Estimates from a network trained on simulations for real and hypothetical materials (not first-principles results).

crystal & space group & theory & interband ε2 (5 eV) \\
\hline
monoclinic La$_{3}$In$_{2}$Ge$_{4}$ & #12 & ML-r2SCAN & 8.00 \\
TaMn8Al3Ge4 & I4mm & ML-r2SCAN & 11.3 \\
rhombohedral BaNi$_{2}$Pd & #160 & ML-r2SCAN & 4.31 \\
triclinic CeIrGa$_{5}$ & #1 & ML-r2SCAN & 10.2 \\
rhombohedral La$_{2}$AuIn$_{6}$Si$_{4}$ & #166 & ML-r2SCAN & 6.78 \\
orthorhombic GaGeAu$_{6}$ & #47 & ML-r2SCAN & 5.51 \\
monoclinic Cu$_{2}$Ni$_{3}$Te$_{8}$ & #12 & ML-r2SCAN & 5.63 \\
orthorhombic MgIrPt & #74 & ML-r2SCAN & 5.54 \\
tetragonal Y$_{2}$MgSrN & #123 & ML-r2SCAN & 3.96 \\
orthorhombic YRuAl$_{4}$ & #51 & ML-r2SCAN & 9.9 \\
monoclinic IrAu$_{2}$Si$_{4}$ & #12 & ML-r2SCAN & 10.5 \\
monoclinic Ce$_{2}$RhAs$_{2}$ & #12 & ML-r2SCAN & 9.1 \\
monoclinic Ca$_{4}$Be$_{2}$Zn$_{7}$Ni$_{4}$Ir$_{2}$ & #12 & ML-r2SCAN & 4.58 \\
cubic MgYRuNi & #216 & ML-r2SCAN & 7.29 \\
tetragonal BeFe$_{3}$Cu$_{2}$ & #111 & ML-r2SCAN & 6.49 \\
orthorhombic Ba$_{6}$ZnPt$_{4}$Au & #60 & ML-r2SCAN & 5.03 \\
ScIn2P2 & I4/mmm & ML-r2SCAN & 8.8 \\
tetragonal TiMnPt$_{2}$ & #123 & ML-r2SCAN & 8.8 \\
rhombohedral Fe$_{2}$Ti$_{2}$Ir$_{3}$ & #166 & ML-r2SCAN & 12.7 \\
trigonal Tm$_{2}$Mn$_{4}$SbAl & #164 & ML-r2SCAN & 8.26 \\
orthorhombic Sr$_{3}$Cu$_{6}$Ga$_{5}$ & #71 & ML-r2SCAN & 5.27 \\
Ag2InNb & P4/mmm & ML-r2SCAN & 7.00 \\
tetragonal La$_{2}$Pd$_{3}$Zn$_{4}$Ge & #115 & ML-r2SCAN & 6.36 \\
orthorhombic Zr$_{2}$CuCa$_{3}$ & #69 & ML-r2SCAN & 3.96 \\